Estimates, from a fitted model

# ML-estimated E_g [electronvolts]; ML-estimated fusion temperature [K]
Cr2In4O9, 2.56, 2156
SbTeCl, 1.37, 669
Ba0.2Sr0.8Te, 3.32, 1944
Mg0.7Mn0.3SiN2, 4.33, 1928
BaRuTe0.2S0.8O6, 1.61, 1277
GeS0.36Se0.64, 1.32, 875
CuNiC3.9Li0.1O4, 2.35, 931
Eu2SO4, 2.48, 1538